All values below are estimates from a machine-learned model of what the named method would give, not calculations or measurements. Some random noise has been added.

At the estimated DFT (r2SCAN) level, the segregation energy per atom (most stable interface position minus a position inside the semiconductor) for Te on a host lattice site at the boundary between Si (110) and a film of HfGe2 (remark: an idealized interface) is -2.2 eV.
Q: What is the estimated DFT (r2SCAN) dopant segregation energy for the Cl_i defect at the boundary between SiGe (100) and a film of Ca (remark: an idealized interface)? A: about -6.9 eV.
For the hafnium-ruthenium pair (Hfᵢ–Ru_Ge) in diamond-cubic Ge, the complex binding energy (positive means attraction) for neutral defects at the estimated hybrid DFT (HSE06) level of theory is 1.7 eV.
The binding energy (positive if they attract) (between neutral defects) obtained with estimated hybrid DFT (HSE06) for Ga$_\text{Si}$-Ru$_\text{Si}$ in zinc blende SiGe (an ordered alloy) is 0.1 eV.
Next is the Au(B)–Co(B) pair in cubic boron arsenide, where estimated hybrid DFT (HSE06) puts the binding energy (positive if they attract) (between neutral defects) at 1.12 eV.
For the O interstitial at the buried interface of V4As3-covered Si (111) (remark: an idealized interface), the interfacial segregation energy expected from estimated DFT (r2SCAN) is about -0.7 eV.
Estimated hybrid DFT (HSE06) puts the total association energy (energy released when the vacancy and all dopants come together, all species neutral) for a single Se3MgV defect in silicon (Si) at 9.9 eV.
In the estimated hybrid DFT (HSE06) description of a single W interstitial bound to the vacancy-dopant cluster Te3V in diamond-cubic Ge (Fd-3m), the sequential binding energy (energy with which the preformed neutral cluster holds one further neutral interstitial) is about 1.5 eV.
The interfacial dopant segregation energy obtained with estimated DFT (r2SCAN) for one S atom in an interstitial position at the interface of amorphous Ga0.7La0.3O1.5 on Si (100) (remark: an idealized interface; a learned potential made the glass) is -2.6 eV.
As for substitutional Si on the N site next to substitutional As on the N site (Si_{N}–As_{N}) in alpha-GaN, the binding energy (positive if they attract) (between neutral defects) with estimated hybrid DFT (HSE06) comes out at 1.1 eV.
Based on estimated r2SCAN+rVV10, the work of adhesion (energy per area to part the interface into relaxed surfaces, leaving the impurity where the energy is lower) for an overlayer of CuAu (101) on FeB-type TiSi (210) with H at a coverage of 0.68 ML at the buried interface (remark: this method has passed no lab check, and failed one on pairs that react) is estimated at 1.8 J/m².
